Within ML-r2SCAN meta-GGA, Ca2ZnTeO6 (space group I4/m) is found to have a spacing of the two lowest CBs of 3.39 eV.
Within ML-r2SCAN+rVV10, C10H15LiO2Ru (space group P-1) is found to have an A^U of 2.01.
Within ML-r2SCAN+rVV10, AsTeZr (space group Immm) is found to have a L* of 71.3.
tetragonal LaCuOS (102) deposited on cubic AlAs (100) was studied in ML-r2SCAN+rVV10, where its shortest distance across the interface equals 1.78 Å.
CeZnH5 (space group Imm2) was studied in ML-r2SCAN meta-GGA, where its average imaginary part of the interband relative permittivity (800–2500 nm) equals 2.7.
Within ML-r2SCAN+rVV10, Ag4As8Gd3La3 (space group I4mm) is found to have an absorptive part ε2 of the complex permittivity for 633 nm light of 13.7.
TiTaWPt (space group P4mm) was studied in ML-r2SCAN meta-GGA, where its Im ε_inter at ħω = 3 eV equals 18.5.
Bi3SbTe4 (space group I-42m) was studied in ML-r2SCAN meta-GGA, where its elastic modulus equals 23.0 GPa.
Ag2BaOS3Sn (space group P1) (at a temperature of 300 K) was studied in ML-r2SCAN+rVV10, where its isochoric volumetric heat capacity equals 1.66 MJ/(m³ K).
Within ML-r2SCAN+U shifted to the HSE06 gap, As4FeO14V (space group P1) is found to have a limiting efficiency of a 0.5-micrometre-thick solar cell based on the direct absorption spectrum of 3.0 %.
I6InMgSc (space group P312) was studied in ML-r2SCAN+rVV10 shifted to the HSE06 gap, where its estimated absorption onset relative to the band gap equals 0.311 eV.
ordered Hf2.25Zr0.75AlIn12 (space group P4_2/mnm) was studied in ML-r2SCAN meta-GGA, where its solar absorptance αs (opaque) equals 31.2 %.